Surrogate-model predictions

compound & theory & remark & W$_{sep}$ [J/m²] \\
\hline
ThSiO$_4$(110) (I4$_1$/amd)/Zn$_2$V$_2$O$_7$(111) (C2/m) interface & ML-predicted r2SCAN+rVV10 & - & 1.1 \\
Y$_5$Si$_3$(0001) (P6$_3$/mcm)/Nb$_2$GaC(0001) (P6$_3$/mmc) interface & ML-predicted r2SCAN+rVV10 & - & 3.7 \\
tetragonal Pa(110) on a cubic K₂PtCl₆(100) substrate & ML-predicted r2SCAN+rVV10 & this method failed a lab check: work of separation & 1.7 \\
W(100) (Im-3m)/InAs(100) (F-43m) interface & ML-predicted r2SCAN+rVV10 & this method failed a lab check: work of separation & 3.4 \\
HfTe$_5$(010) (Cmcm)/InSe(0001) (R3m) interface & ML-predicted r2SCAN+rVV10 & this method failed a lab check: work of separation & 0.2 \\
Y$_5$Ge$_3$(10-10) (P6$_3$/mcm)/TaNi$_2$(001) (I4/mmm) interface & ML-predicted r2SCAN+rVV10 & - & 3.6 \\
W(110) (Im-3m)/Cu$_2$SnTe$_3$(121) (Imm2) interface & ML-predicted r2SCAN+rVV10 & - & 2.5 \\
ZrRu(100) (Pm-3m)/SrSn(111) (Cmcm) interface & ML-predicted r2SCAN+rVV10 & - & 3.1 \\
MgAu(100) (Pm-3m)/ZnGa$_2$Te$_4$(100) (I-4) interface & ML-predicted r2SCAN+rVV10 & this method failed a lab check: work of separation & 1 \\
R-3c NdAlO3(10-11) on R-3 La4Ti3O12(01-12) & ML-predicted r2SCAN+rVV10 & - & 2.3 \\
Pd$_3$S(111) (Cmcm)/Ti$_2$GaN(0001) (P6$_3$/mmc) interface & ML-predicted r2SCAN+rVV10 & - & 4.7 \\
NbC(100) (Fm-3m)/CsHgF$_3$(110) (Pm-3m) interface & ML-predicted r2SCAN+rVV10 & this method failed a lab check: work of separation & 1.6 \\
AcH$_2$(111) (Fm-3m)/Lu(10-11) (P6$_3$/mmc) interface & ML-predicted r2SCAN+rVV10 & - & 1.7 \\
InP(110) (F-43m)/InTaO$_4$(110) (P2/c) interface & ML-predicted r2SCAN+rVV10 & - & 0.8 \\
Au(100) (Fm-3m)/Ta(110) (Im-3m) interface & ML-predicted r2SCAN+rVV10 & - & 4.3 \\
Cmcm YGe3(010) on I41/a SrWO4(101) & ML-predicted r2SCAN+rVV10 & this method failed a lab check: work of separation & 0.9 \\
BaGeF$_6$(01-12) (R-3m)/YVO$_4$(100) (I4$_1$/amd) interface & ML-predicted r2SCAN+rVV10 & - & 0.5 \\
P63/mmc AgCoO2(10-10) on R-3m SrCN2(01-12) & ML-predicted r2SCAN+rVV10 & - & 0.9 \\
NbB$_2$(10-11) (P6/mmm)/NiSi$_2$(111) (Fm-3m) interface & ML-predicted r2SCAN+rVV10 & - & 2.3 \\
ZnSe(111)A (F-43m)/Na$_2$Se(111) (Fm-3m) interface & ML-predicted r2SCAN+rVV10 & - & 0.5 \\
BaTiO$_3$(100) (Amm2)/GaSb(100) (F-43m) interface & ML-predicted r2SCAN+rVV10 & - & 0.9 \\
MnPt(101) (P4/mmm)/FeP$_2$(010) (Pnnm) interface & ML-predicted r2SCAN+rVV10 & this method failed a lab check: work of separation & 2.8 \\
HgPo(110) (Fm-3m)/FeAl$_3$Si$_2$(001) (Pbcn) interface & ML-predicted r2SCAN+rVV10 & - & 1.9 \\
PtSi(011) (Pnma)/RbDyS$_2$(11-20) (R-3m) interface & ML-predicted r2SCAN+rVV10 & this method failed a lab check: work of separation & 1.2 \\
Mo(110) coating on Ga-ended Ti$_2$GaC(0001) & ML-predicted r2SCAN+rVV10 & this method has passed no lab check, and failed one on pairs that react & 4.2 \\
RuAl(110) coating on B-ended ScB$_2$(0001) & ML-predicted r2SCAN+rVV10 & this method has passed no lab check, and failed one on pairs that react & 5.1 \\
cubic Rb₃AuO(110) on a cubic Rb₂PtCl₆(110) substrate & ML-predicted r2SCAN+rVV10 & - & 0.5 \\
Pmc21 ScAlN2(110) [wurtzite (10-10)] on P21/c Ba3P14(010) & ML-predicted r2SCAN+rVV10 & - & 0.9 \\
TiW(110) (Fd-3m) [bcc (110)]/Ir$_3$Ge$_7$(110) (Im-3m) interface & ML-predicted r2SCAN+rVV10 & - & 3.9 \\
P4/mmm BaNb4O6(001) on P-62m TaN(11-20) & ML-predicted r2SCAN+rVV10 & - & 1.9 \\
SnO$_2$(101) (P4$_2$/mnm)/SnSe(100) (Pnma) interface & ML-predicted r2SCAN+rVV10 & - & 0.6 \\
Hf$_3$Al$_3$C$_5$(0001) (P6$_3$/mmc)/AgCuS(010) (Cmcm) interface & ML-predicted r2SCAN+rVV10 & this method failed a lab check: work of separation & 2.2 \\